Predictions of a model fitted to DFT for materials that may not exist (not simulated directly)

ML-r2SCAN+rVV10 gives 1L MoS2/NiAl(110) an ideal work of separation (unrelaxed) of 0.82 J m-2.
ML-HSE06 gives Co2(SeO3)F2 (space group Pnma) an optical dielectric constant of 3.16.
ML-r²SCAN gives the CrSr/a-ZrO2 interface (remark: a learned potential made the glass; this method failed a lab check) an effective work function (EWF) of 3.56 eV.
ML-r2SCAN+U gives NiGa2O4 (nickel gallium oxide) (space group P21/m) (remark: without LO-TO splitting) a highest optical phonon frequency at Γ of 703 1/cm.